Compound & Space group & System & Functional & Isotope-pure lattice thermal conductivity (LTC) [W m-1 K-1] \\
\hline
orthorhombic Mo2NCl8 & #47 & at 300 K & ML-r²SCAN+U+rVV10 & 0.98 \\
monoclinic Sr2Ca2Sb3 & #12 & at 300 K & ML-r²SCAN+rVV10 & 1.54 \\